ML estimates:

- Mo1 O8 P2 Sr1 (0 1 1) surface (C2/m, #12): ML-r²SCAN+U IP 6.4 eV